A fitted model's guesses for materials that may not exist (not simulated directly)

## amorphous SiO2/HfO2 with a mixed-oxide dipole layer (50% Gd, 50% Tc)
ML-r²SCAN results
remark: a learned potential made the glass; this method failed a lab check; the HfO2 is largely crystalline
change in threshold voltage: -0.32 V

## amorphous Si38Sb13Se49
ML-r²SCAN+rVV10 results
remark: a learned potential made the glass
Young's modulus: 25 GPa

## Pt4Ag [No. 139], (1 0 0) face
ML-r²SCAN results
surface energy per unit area: 1.7 J m⁻²

## TlInGeAsP2 [Pmmm]
ML-r²SCAN+rVV10 results
remark: without LO-TO splitting
highest phonon wavenumber at q = 0 (without LO–TO splitting): 362 cm⁻¹

## EuInF6 [No. 220]
ML-r²SCAN results
total (electronic + ionic) dielectric constant: 8

## Pd2Ga/Si(100) metal-semiconductor junction, with interfacial Cl
ML-r²SCAN with HSE06 band edges results
remark: this method failed a lab check
electron Schottky barrier: 0.6 eV

## SiNiGeIrO6 [No. 13]
ML-r²SCAN results
predicted bandgap: 0.8 eV

## C-doped Pt at 650 K
ML-r²SCAN results
segregation free energy at grain boundaries (ΔF_seg): -0.3 eV

## a-Te75As13Si12
ML-HSE06 results
remark: a learned potential made the glass
predicted Eg (without band tails): 1.4 eV

## Sr6IrAu [No. 12]
ML-PBEsol results
shear modulus μ: 10 GPa

## Cs2Be3Se4 [No. 72]
ML-r²SCAN results
predicted bandgap: 3.4 eV

## CsBeInGeSb6 [No. 12], evaluated at temperature T = 300 K
ML-r²SCAN+rVV10 results
lattice thermal conductivity without isotope scattering: 1.4 W/(m K)